Estimates, from a fitted model

For each compound: ML-estimated Debye temperature θ_D [K]; ML-estimated bulk modulus B [GPa]; ML-estimated energy of formation [eV/atom]
ScRh2S 321 162 -1.01
BaCaCd4Sb4 196 41.1 -0.55
Sr0.42Ni4As7.9Sn4.1 295 85 -0.27
Ta2VGe 325 203 -0.31
Hf2Au2In 220 140 -0.51
CaOs4As12 350 142 -0.35
Ba0.92Ni4Sb10.48Zn1.52 258 81 -0.31
Na1.4K0.6O 418 43.7 -1.39